| crystal | symmetry | functional | R(450 nm) [%] |
|---|---|---|---|
| GdTiV | Imma | ML-r2SCAN | 55.4 |
| TiVNi | Amm2 | ML-r2SCAN | 56.5 |
| LaSeS | P4/nmm | ML-r2SCAN | 18.9 |
| MgZrPd₄Zn₂ | P4/mmm | ML-r2SCAN | 47.6 |
| Zr₂Se₃ | C2/m | ML-r2SCAN | 24.6 |
| Au₃Zn | P6₃/mmc | ML-r2SCAN | 53.1 |
| Mg₂Pt₅B₂P | P4/mbm | ML-r2SCAN | 48.7 |
| Sc₂Ag₂C₂SeS | P6̄m2 | ML-r2SCAN | 33.4 |
| Ir₅In₃ | Cmmm | ML-r2SCAN | 55.4 |
| PdZn₅ | Amm2 | ML-r2SCAN | 65.5 |
| Y₈Al₁₀In₃Ge₉Au₁₆ | P2₁/c | ML-r2SCAN | 52.8 |
| La₃Ta₂N₆ | I4/mmm | ML-r2SCAN | 30.2 |
| Sc₃Co₁₆Mo₂Ir₂Pd | P4/mmm | ML-r2SCAN | 59.2 |
| Zr2RhPd | Pmc21 | ML-r2SCAN | 48.3 |
| La₃PrMg₃Ag₃Pd₂ | C2/m | ML-r2SCAN | 46.4 |
| VPd₉Zn₂ | P4/mmm | ML-r2SCAN | 62.6 |
| RhCuGe₄ | P2₁/c | ML-r2SCAN | 59.0 |
| ZrSnSe₂ | R3̄m | ML-r2SCAN | 38.9 |
| Ta6Nb2W3C10 | I-42d | ML-r2SCAN | 47.9 |
| LaYCu₂Ag₄ | R3̄m | ML-r2SCAN | 44.8 |
| Y₂Co₃CuSn₄ | C2/m | ML-r2SCAN | 42.6 |
| Y₆In₆Cu₅AgIr₄ | Pmma | ML-r2SCAN | 50.9 |
| Zr₃ON | R3̄ | ML-r2SCAN | 44.8 |
| Co₃Si₄ | Pnma | ML-r2SCAN | 44.0 |